Estimated by a model fitted to DFT

surrogate r²SCAN+rVV10 run on Ru (10-11) [P63/mmc]/Th3Sb4 (110) [I-43d] junction (remark: this method failed a lab check: work of separation) finished: work of separation per unit area = 3 J/m^2
surrogate r²SCAN+rVV10 run on RuO2 (100) [P42/mnm]/PdSb2 (110) [Pa-3] junction finished: work of separation per unit area = 1.74 J/m^2
surrogate r²SCAN+rVV10 run on P42/mnm IrO2(100) on Pnma Sb2S3(100) (remark: this method failed a lab check: work of separation) finished: work of separation per unit area = 1.33 J/m^2
surrogate r²SCAN+rVV10 run on Pnma PdSi(011) on P4/mmm MnGa(001) finished: work of separation per unit area = 3.08 J/m^2
surrogate r²SCAN+rVV10 run on Sc2C (01-11) [P-3m1]/FeSn (0001) [P6/mmm] junction finished: work of separation per unit area = 2.74 J/m^2
surrogate r²SCAN+rVV10 run on Ni3Se2 (10-11) [R32]/Ca3PN (100) [Pm-3m] junction (remark: this method failed a lab check: work of separation) finished: work of separation per unit area = 1.24 J/m^2
surrogate r²SCAN+rVV10 run on TiN(001) on Ta2O5(111) (B-type pentoxide structure) (remark: this method failed a lab check: a work of adhesion's change between two substrates) finished: interface separation energy = 1.1 J/m^2
surrogate r²SCAN+rVV10 run on LiPb (11-20) [R-3m]/Sn (110) [I41/amd] junction finished: work of separation per unit area = 0.95 J/m^2
surrogate r²SCAN+rVV10 run on CuSe2 (101) [Pnnm]/BaAgP (10-10) [P63/mmc] junction (remark: this method failed a lab check: work of separation) finished: work of separation per unit area = 0.93 J/m^2
surrogate r²SCAN+rVV10 run on Pm-3m Cu3Au(100) on R3m Sb2TeSe2(0001) (remark: this method failed a lab check: work of separation) finished: work of separation per unit area = 1.15 J/m^2
surrogate r²SCAN+rVV10 run on HfGeTe4 (010) [Cmc21]/Si3Ge (112) [P-4m2] [diamond structure (110)] junction finished: work of separation per unit area = 0.77 J/m^2
surrogate r²SCAN+rVV10 run on Fd-3m ZrW2(111) on R-3m SmSI(0001) (remark: this method failed a lab check: work of separation) finished: work of separation per unit area = 0.95 J/m^2
surrogate r²SCAN+rVV10 run on NiSi2 (111) [Fm-3m]/Cu3Au (111) [Pm-3m] junction finished: work of separation per unit area = 2.6 J/m^2
surrogate r²SCAN+rVV10 run on KNbO3 (100) [Amm2]/Bi2Al4O9 (001) [Pbam] junction finished: work of separation per unit area = 0.46 J/m^2
surrogate r²SCAN+rVV10 run on BaMoO3 (110) [Pm-3m]/IrGe (001) [Pnma] junction finished: work of separation per unit area = 1.11 J/m^2
surrogate r²SCAN+rVV10 run on Fd-3m HfMo2(111) on Fd-3m Si(111) (remark: this method failed a lab check: work of separation) finished: work of separation per unit area = 3.94 J/m^2
surrogate r²SCAN+rVV10 run on film of Cu (001) on Mo2C (101) (remark: this method has passed no lab check, and failed one on pairs that react) finished: interface separation energy = 3.23 J/m^2
surrogate r²SCAN+rVV10 run on Ni3Sn4 (100) [C2/m]/CuGaS2 (101) [I-42d] junction (remark: this method failed a lab check: work of separation) finished: work of separation per unit area = 1.48 J/m^2
surrogate r²SCAN+rVV10 run on HoHg (110) [Pm-3m]/AgBr (100) [Fm-3m] junction (remark: this method failed a lab check: work of separation) finished: work of separation per unit area = 1.58 J/m^2
surrogate r²SCAN+rVV10 run on Pm-3m TbHg(110) on F-43m InSb(110) (remark: this method failed a lab check: work of separation) finished: work of separation per unit area = 1.46 J/m^2
surrogate r²SCAN+rVV10 run on BaAg2 (112) [Imma]/Ir (100) [Fm-3m] junction finished: work of separation per unit area = 2.98 J/m^2
surrogate r²SCAN+rVV10 run on TaO2 (101) [P42/mnm]/LiNbO2 (0001) [P63/mmc] junction (remark: this method failed a lab check: work of separation) finished: work of separation per unit area = 0.93 J/m^2
surrogate r²SCAN+rVV10 run on TiTc (100) [Pm-3m]/CuGaSe2 (110) [I-42d] junction (remark: this method failed a lab check: work of separation) finished: work of separation per unit area = 2.82 J/m^2
surrogate r²SCAN+rVV10 run on YIr2 (111) [Fd-3m]/TaC (100) [Fm-3m] junction finished: work of separation per unit area = 2.93 J/m^2
surrogate r²SCAN+rVV10 run on Cu3TaS4 (100) [P-43m]/CaSnO3 (010) [Pnma] junction finished: work of separation per unit area = 1.08 J/m^2
surrogate r²SCAN+rVV10 run on film of Os (0001) on ZrSiO4 (100) (remark: this method failed a lab check: a work of adhesion's change between two substrates) finished: interface separation energy = 0.89 J/m^2
surrogate r²SCAN+rVV10 run on film of Ni (001) on HfSi (111) (remark: this method has passed no lab check, and failed one on pairs that react) finished: interface separation energy = 4.51 J/m^2
surrogate r²SCAN+rVV10 run on Hf (10-11) [P63/mmc]/V3B2 (201) [P4/mbm] junction finished: work of separation per unit area = 4.58 J/m^2
surrogate r²SCAN+rVV10 run on SrS (100) [Fm-3m]/SnO (001) [P4/nmm] junction finished: work of separation per unit area = 0.28 J/m^2
surrogate r²SCAN+rVV10 run on Pd3Sn (111) [Pm-3m]/Cu3Sn (100) [Pmmn] junction finished: work of separation per unit area = 2.71 J/m^2
surrogate r²SCAN+rVV10 run on P42/mnm V8N(100) on Fm-3m PaAs(100) finished: work of separation per unit area = 3.64 J/m^2
surrogate r²SCAN+rVV10 run on YMg (110) [Pm-3m]/Ga2O3 (01-12) [R-3c] junction (remark: this method failed a lab check: work of separation) finished: work of separation per unit area = 2.67 J/m^2